Q: What does ML-r2SCAN+rVV10 give for the P4<sub>2</sub>/mnm SnO<sub>2</sub>(100)/P4/mmm MnAl(201) interface (remark: this method failed a lab check)?
A: The work of separation is 2.79 J/m².

Task: estimate the ML-DFT (r2SCAN) result for Rh alloyed with K (T = 400 K).
Answer: free energy of segregation to grain boundaries -1.76 eV

Task: estimate the ML-r2SCAN+rVV10 with HSE06 band edges result for ZrNCl monolayer contacted by AuIn<sub>2</sub>(111) (remark: this method failed a lab check).
Answer: electron barrier 0.16 eV

Q: What does ML-DFT (r2SCAN) give for MnS<sub>4</sub>SrY in P-1?
A: The hole mass is 2.94 m_e.

Q: What does ML-DFT (r2SCAN) give for the Ru<sub>3</sub>Lu–amorphous HfO<sub>2</sub> interface, with 2 interfacial O atoms per nm² (remark: a learned potential made the glass)?
A: The unrelaxed work of separation is 3.59 J/m².

Q: What does ML-hybrid DFT (HSE06) give for KSnPS4 in P21?
A: The predicted band gap is 2.70 eV.

Task: estimate the ML-DFT (r2SCAN) result for the crystalline Ta<sub>3</sub>ZrN<sub>4</sub>–amorphous Al<sub>2</sub>O<sub>3</sub> interface, with 4.5 interfacial O atoms per nm² (remark: a learned potential made the glass).
Answer: unrelaxed work of separation 4.15 J/m²

Task: estimate the ML-DFT (r2SCAN) result for Au alloyed with K (T = 800 K).
Answer: free energy of segregation to grain boundaries -0.92 eV